Machine-learning estimates for real and hypothetical materials:

formula & functional & γ_int [J m-2] \\
\hline
indium phosphide (001) covered by lutetium monosilicide & ML-r²SCAN & -0.28 \\
Ga2AsP(110) covered by divanadium carbide & ML-r²SCAN & 1.45 \\
β-Ga2O3(100) covered by tantalum disilicide & ML-r²SCAN & 1.13 \\
AlGaN2(10-10) covered by Nb5Sb4 & ML-r²SCAN & 1.76 \\
gallium nitride (10-10) covered by zirconium disilicide & ML-r²SCAN & 0.76 \\
indium arsenide (110) covered by PdCoO2 & ML-r²SCAN & -1.38 \\
Co2Si on AlGaAs2(110) & ML-r²SCAN & 1.58 \\
InAlP2(110) covered by TiCr2 & ML-r²SCAN & 0.17 \\
LaPt2 on AlGaN2(000-1) & ML-r²SCAN & 1.50 \\
cadmium selenide (000-1) covered by YZn3 & ML-r²SCAN & -0.83 \\
6H-SiC(000-1) covered by triiron silicide & ML-r²SCAN & 2.87 \\
zinc telluride (110) covered by hafnium carbide & ML-r²SCAN & 0.98 \\